# Properties predicted by machine learning for possibly hypothetical materials

Within ML-HSE06 with spin-orbit coupling where it matters, over all directions, SiO(WO4) (space group P2_12_12_1, orthorhombic) is found to have a CBM effective mass of 1.32 m_0. LiSn(CO3)(PO4) (space group C2/c, monoclinic) was studied in ML-DFT (r2SCAN), where its CBM effective mass equals 0.73 m_0. Within ML-r²SCAN+rVV10, cobalt nickel pyrophosphate (NiCoP2O7) (space group C2, monoclinic) is found to have a CBM effective mass of 24.9 m_0. Within ML-r²SCAN+rVV10, BaRaPd2S6 (space group Pmc2_1, orthorhombic) is found to have a CBM effective mass of 0.73 m_0. Within ML-r²SCAN+rVV10, Ba2GaGeP (space group P2_1/m, monoclinic) is found to have a CBM effective mass of 0.46 m_0. Within ML-DFT (r2SCAN), KCa2IO6 (space group P21/c) is found to have a CBM effective mass of 0.74 m_0. Sr4Zr3O10 (space group I4/mmm, tetragonal) was studied in ML-DFT (r2SCAN), where its CBM effective mass equals 0.62 m_0. K2PbBeO4 (space group P4/mmm, tetragonal) was studied in ML-DFT (r2SCAN), where its CBM effective mass equals 0.43 m_0. Na3MgRu2O6 (space group P-1, triclinic) was studied in ML-DFT (r2SCAN), where its CBM effective mass equals 8.5 m_0. Within ML-DFT (r2SCAN), SrSO4 (space group P21) is found to have a CBM effective mass of 0.54 m_0. CsNa2Ge2I7 (space group Imm2) was studied in ML-r²SCAN+rVV10, where its CBM effective mass equals 0.240 m_0. GeB4O7 (space group P2/c, monoclinic) was studied in ML-DFT (r2SCAN), where its CBM effective mass equals 1.06 m_0. Within ML-DFT (r2SCAN), SiHgF6 (space group R-3) is found to have a CBM effective mass of 0.68 m_0. Within ML-DFT (r2SCAN), Ra2Ca3Mg2Cu3O10 (space group Pmm2, orthorhombic) is found to have a CBM effective mass of 1.40 m_0. Within ML-DFT (r2SCAN), LaY2HoTe6 (space group P-1, triclinic) is found to have a CBM effective mass of 0.57 m_0. Tl2KTcO4 (space group C2, monoclinic) was studied in ML-DFT (r2SCAN), where its CBM effective mass equals 1.94 m_0. Within ML-r²SCAN+U, samarium cobaltate (SmCoO3) (space group Pnma, orthorhombic) is found to have a CBM effective mass of 1.29 m_0. Within ML-r²SCAN+rVV10, C6O2F4 (space group P21/c) is found to have a CBM effective mass of 3.0 m_0. CNOF5 (space group P1, triclinic) was studied in ML-r²SCAN+rVV10, where its CBM effective mass equals 13.6 m_0. Within ML-r²SCAN+rVV10, Cs2LiBiCl6 (space group R3) is found to have a CBM effective mass of 1.30 m_0. Sn2SiO4 (space group R-3, rhombohedral) was studied in ML-DFT (r2SCAN), where its CBM effective mass equals 1.11 m_0. Within ML-r²SCAN+rVV10, Zn11SiTe8Se4 (space group P1, triclinic) is found to have a CBM effective mass of 0.248 m_0. Within ML-r²SCAN+rVV10, LiHCl (space group C2/m) is found to have a CBM effective mass of 0.84 m_0. C8Cs10Cl3PTi (space group P-1, triclinic) was studied in ML-r²SCAN+rVV10, where its CBM effective mass equals 2.9 m_0. Within ML-r²SCAN+rVV10, Sr2Sb2Se5 (space group Ima2, orthorhombic) is found to have a CBM effective mass of 0.253 m_0. RbZnRhF6 (space group Imma) was studied in ML-DFT (r2SCAN), where its CBM effective mass equals 2.41 m_0. Tl2Cd2Sn2S7 (space group P6_3/m, hexagonal) was studied in ML-r²SCAN+rVV10, where its CBM effective mass equals 0.50 m_0. CuAl3PN5 (space group C2221) was studied in ML-r²SCAN+rVV10, where its CBM effective mass equals 0.56 m_0. Within ML-DFT (r2SCAN), MgBeB14 (space group Imma, orthorhombic) is found to have a CBM effective mass of 0.45 m_0. Within ML-r²SCAN+rVV10, LaMoO3(NO3) (space group Cmce) is found to have a CBM effective mass of 5.7 m_0. Within ML-r²SCAN+rVV10, Rb2AgAsS4 (space group Fddd, orthorhombic) is found to have a CBM effective mass of 0.88 m_0. Within ML-r²SCAN+rVV10, H14C9N2O6 (space group P2_1/c, monoclinic) is found to have a CBM effective mass of 6.6 m_0.